# Predictions of a model fitted to DFT for known or invented materials (not first-principles results)

Compound  Symmetry  Functional  Result
YOF  R-3m  ML-r2SCAN  Pugh's ratio B/G 2.08
RbSr2AcF8  I-4m2  ML-r2SCAN+SOC  E_g (r2SCAN+SOC) 7.36 eV
GaYIn2O6  R3  ML-r2SCAN+U and HSE06  summed IR intensity ΣI_IR 7341 km/mol
NiAgIn4  I4/mcm  ML-r2SCAN  plasmonic quality factor −ε_1/ε_2 at 633 nm 0.40
Pd4AgSb  C2/m  ML-r2SCAN  average interband contribution to Im(ε) in the 800–2500 nm range 37.3
LaSi3Ag4  P4/mmm  ML-r2SCAN  cohesive energy per atom 3.87 eV/atom
AlCaAsSe  Pmm2  ML-r2SCAN and r2SCAN+rVV10  birefringence δ 0.121
Sr2Pb2YCu3O8  P222_1  ML-r2SCAN  magnetic ordering temperature in the mean-field approximation 416 K